| formula | symmetry | theory | electronic permittivity |
|---|---|---|---|
| K$_2$ZrO$_3$ | #63 | ML-hybrid DFT (HSE06) | 2.9 |